A machine-learned model estimated all of the following values to approximate the stated functional; they are not calculations or measurements. Some random noise has been added.

We report the surrogate r2SCAN+rVV10 relaxed work of separation (impurity left on the energetically preferred surface) for Pd(111)/PtCoO2(11-20) (delafossite structure) with 3/4 ML of B between film and substrate (remark: this method has passed no lab check, and failed one on pairs that react) as 3.06 J/m2.
Density functional theory with surrogate r2SCAN puts the work of adhesion (energy per area to part the interface into relaxed surfaces, leaving the impurity where the energy is lower) for Ni(111) deposited over 1.3e15 Al atoms per square centimetre on Y2SiO5(-111) (X2 oxyorthosilicate structure) (remark: not checked against measurements) at about 0.8 J/m².
System: B-ended HfB2(0001) (aluminium diboride structure) coated with Al3Sc(111), with 9.1 atoms/nm² of Ti at the boundary (remark: this method has passed no lab check, and failed one on pairs that react); functional: surrogate r2SCAN+rVV10; work of separation (relaxed, with the impurity staying on whichever surface gives the lower energy): 4.04 J/m2.
For the interface between Au(001) and caesium chloride-type RuSi(110) containing a sheet density of 8.4e14 B atoms per cm² (remark: this method has passed no lab check, and failed one on pairs that react), the surrogate r2SCAN+rVV10 film-substrate work of separation (including relaxation, with the impurity remaining on the surface where it is more stable) is 2.6 J/m2.
The work of separation (relaxed, with the impurity staying on whichever surface gives the lower energy) obtained with surrogate r2SCAN+rVV10 for NiAl(110) deposited over 7.1e14 Al atoms per square centimetre on N-ended TaN(11-21) (ε-TaN structure) (remark: this method has passed no lab check, and failed one on pairs that react) is about 2.8 J/m².
Evaluating the relaxed interfacial work of separation for the Pb(001)-on-RhSi(110) (FeSi structure) interface carrying 10.3 Mg atoms per square nanometre (remark: not checked against measurements) with surrogate r2SCAN gives 1.0 J/m2.
According to surrogate r2SCAN+rVV10, the relaxed separation work (lower of the values for leaving the impurity on the film or on the substrate) for the Pd(111)/BaO-ended cubic perovskite-type BaSnO3(001) interface with a sheet density of 9.8e14 P atoms per cm² (remark: this method failed a lab check: a work of adhesion's change between two substrates) equals 1.2 J/m2.
What does surrogate r2SCAN+rVV10 give for the relaxed film-substrate work of separation of the Al3Sc(111)-on-AlF3(01-12) (rhombohedral trifluoride structure) interface carrying an amount of Cl equivalent to 0.70 ML (remark: this method failed a lab check: a work of adhesion's change between two substrates)? 0.4 J/m².
Within the surrogate r2SCAN+rVV10 approximation, the work of separation (relaxed, with the impurity staying on whichever surface gives the lower energy) for Ta(110) on MoSi-ended A15-type Mo3Si(001) with 1.3e15 Si atoms per square centimetre between them (remark: this method has passed no lab check, and failed one on pairs that react) takes the value about 3.5 J/m2.
